Calculated results with some random noise added

Q: What does approximate HSE06 give for the hafnium-sodium pair (Hf_Si–Naᵢ) in alpha-quartz silicon dioxide?
A: The association energy for neutral pair from neutral constituents (energy released on pairing) is 0.24 eV.